* β-AgGaO2: ML-DD-RSH-CAM with spin-orbit coupling predicted band gap 2.9 eV
* Ni4Cu5 (I4/mmm, No. 139): ML-r²SCAN ΔHf 0.1 eV atom⁻¹
* Zn(0001) on a LaAlO3(11−20) (rhombohedral perovskite structure) substrate: ML-r2SCAN+rVV10 with HSE06 band edges Schottky barrier to the conduction band 1.3 eV
* La4RhO7 (P-31m, No. 162), (11-20)-oriented surface: ML-RPBE DFT (RPBE) adsorption energy for Cl* -1.5 eV